Within ML-HSE, the silver plutonium fluoride Ag<sub>3</sub>PuF<sub>8</sub> (space group No. 12) is found to have an estimated energy gap of 0.12 eV.
Within ML-r2SCAN+U, CrAlHf<sub>2</sub>Ca<sub>2</sub>P<sub>3</sub>O<sub>16</sub> (space group No. 4) is found to have an estimated energy gap of 1.98 eV.
Within ML-DD-r2SCANH with spin-orbit coupling, ordered Na<sub>1.5</sub>Li<sub>0.5</sub>Sn<sub>0.25</sub>Ge<sub>0.75</sub>S<sub>2</sub> (space group No. 164) is found to have an estimated energy gap of 2.32 eV.
the lithium calcium oxide Li<sub>4</sub>Ca<sub>3</sub>O<sub>5</sub> (space group No. 57) (T/K = 300) was studied in ML-r2SCAN+U, where its lattice contribution to thermal conductivity in the isotopically pure limit equals 4.5 W m-1 K-1.
FrHg2Cl5 (space group P21/m) was studied in ML-HSE, where its ion-clamped dielectric constant equals 3.28.
Within ML-HSE06 + spin-orbit coupling, the junction between In<sub>0.375</sub>Ga<sub>0.625</sub>Sb and In<sub>0.4375</sub>Al<sub>0.5625</sub>As<sub>0.75</sub>Sb<sub>0.25</sub> on a (001) GaSb substrate (remark: this method failed a lab check) is found to have a VBO (In<sub>0.375</sub>Ga<sub>0.625</sub>Sb − In<sub>0.4375</sub>Al<sub>0.5625</sub>As<sub>0.75</sub>Sb<sub>0.25</sub>) of 0.68 eV.
ordered Hg<sub>0.5</sub>Mg<sub>0.5</sub>Se<sub>0.5</sub>S<sub>0.5</sub> (space group No. 160) was studied in ML-r²SCAN, where its G equals 16.9 GPa.
Within ML-HSE06 + spin-orbit coupling, the junction between In<sub>0.4375</sub>Al<sub>0.5</sub>Ga<sub>0.0625</sub>Sb and In<sub>0.5625</sub>Al<sub>0.4375</sub>Sb on a (001) GaSb substrate (remark: this method failed a lab check) is found to have a CBO (In<sub>0.5625</sub>Al<sub>0.4375</sub>Sb − In<sub>0.4375</sub>Al<sub>0.5</sub>Ga<sub>0.0625</sub>Sb) of -0.05 eV.